ML estimates for possibly hypothetical materials (not simulated directly)

Formula & Functional & Gibbs energy of GB segregation [eV] \\
\hline
Ba in the W matrix (T = 600 K) & ML-r2SCAN & -3.08 \\
Co in the Mo matrix (T = 600 K) & ML-r2SCAN & -1.05 \\
Bi in the W matrix (T = 500 K) & ML-r2SCAN & -2.33 \\
Pd in the Au matrix (T = 500 K) & ML-r2SCAN & -0.05 \\
Zn in the Ag matrix (T = 750 K) & ML-r2SCAN & -0.14 \\
Pb in the Au matrix (T = 550 K) & ML-r2SCAN & -0.48 \\
F in the Au matrix (T = 450 K) & ML-r2SCAN & -0.49 \\
La in the Mo matrix (T = 550 K) & ML-r2SCAN & -2.16 \\
Sr in the Pd matrix (T = 550 K) & ML-r2SCAN & -1.09 \\
P in the Cu matrix (T = 700 K) & ML-r2SCAN & -0.85 \\
Ga in the Ag matrix (T = 600 K) & ML-r2SCAN & -0.19 \\
F in the Cu matrix (T = 400 K) & ML-r2SCAN & -1.01 \\
Nb in the Al matrix (T = 750 K) & ML-r2SCAN & -0.37 \\
Hg in Al at 900 K & ML-r2SCAN & -0.42 \\
Ti in the Ni matrix (T = 750 K) & ML-r2SCAN & -0.39 \\
Zr in the Ru matrix (T = 900 K) & ML-r2SCAN & -0.60 \\
Te in the Ni matrix (T = 800 K) & ML-r2SCAN & -0.92 \\
Ge impurity in HCP Co at T = 500 K & ML-r2SCAN & -0.29 \\
N in the Au matrix (T = 700 K) & ML-r2SCAN & -0.31 \\
Se in the Au matrix (T = 450 K) & ML-r2SCAN & -0.50 \\
Ba in the Al matrix (T = 800 K) & ML-r2SCAN & -2.21 \\
Hg in the Ni matrix (T = 600 K) & ML-r2SCAN & -0.80 \\
H in the Rh matrix (T = 550 K) & ML-r2SCAN & -0.39 \\
Mn in Pt at 750 K & ML-r2SCAN & 0.09 \\